The numbers that follow are not calculations or measurements: all are machine-learned estimates of what the specified method would give. Some random noise has been added.

For an interstitial Mn atom at the boundary between Si(110) and a film of Sr5Ge3 (remark: an idealized interface), estimated r2SCAN gives the dopant segregation energy (best interface site relative to the semiconductor interior, negative if the interface is preferred) as -1.8 eV.
In this work, the relaxed work of separation (cost per unit area of detaching the film, with the impurity on the more favourable face) for a layer of Sb(0001) on a substrate of Mo-ended Mo3Si(001) (A15 structure) with S at 0.83 monolayer coverage sandwiched between them (remark: this method has passed no lab check, and failed one on pairs that react) at the estimated r2SCAN+rVV10 level is 0.43 J/m².
For one Fe atom in an interstitial position at the junction of Ti and Ge(110) (remark: an idealized interface), estimated r2SCAN gives the segregation energy per atom (most stable interface position minus a position inside the semiconductor) as -3.0 eV.
Estimated r2SCAN+rVV10 relaxed separation work (lower of the values for leaving the impurity on the film or on the substrate) for the La(001)/Hf-ended orthorhombic perovskite-type SrHfO3(101) interface after the addition of F at 7.5 atoms per nm² (remark: this method failed a lab check: a work of adhesion's change between two substrates): 1.64 J/m2.
Checked the estimated HSE06 pair dissociation energy (energy needed to split the neutral pair into isolated neutral defects) for interstitial H directly beside Al on a host lattice site in Ge (Fd-3m) and got 1.7 eV.
Estimated r2SCAN predicts the interfacial dopant segregation energy for one Na atom in an interstitial position located at the Si(111)/Ni3Ge boundary (remark: an idealized interface) to be -1.05 eV.
With exchange and correlation described by estimated HSE06, the binding energy (energy released when two neutral defects form a neutral pair) for a pair of adjacent defects in β-Ga2O3 comprising the Si-on-O substitution and one Ni atom in an interstitial position is 3.53 eV.
Going by estimated HSE06, the association energy (energy released on pairing, with all species neutral) for Sb on the Ge sublattice as a nearest neighbour of one O atom in an interstitial position in GeO2 (P42/mnm) should be about 1.7 eV.
If you need the binding energy (cost of moving the two defects far apart, all species neutral) for the nearest-neighbour pair of substitutional Mn on the Si site and a single Sc atom replacing Ge in SiGe, estimated HSE06 gives 2.29 eV.
Entry for interstitial Pd at the interface that Si(110) forms with Ca (fcc) (remark: an idealized interface): estimated r2SCAN interfacial dopant segregation energy = -2.3 eV.
For a system consisting of the Au(111)/A-type sesquioxide-type La2O3(0001) interface after the addition of H impurities at 9.6e14 cm⁻² (remark: not checked against measurements), the estimated r2SCAN interfacial work of separation (both surfaces relaxed, impurity retained by the one that binds it more strongly) is about 0.4 J/m².
In the estimated HSE06 description of the Pt_Zr substitutional defect immediately neighbouring an interstitial C atom in HfZrO4, the association energy (energy released on pairing, with all species neutral) is 3.63 eV.
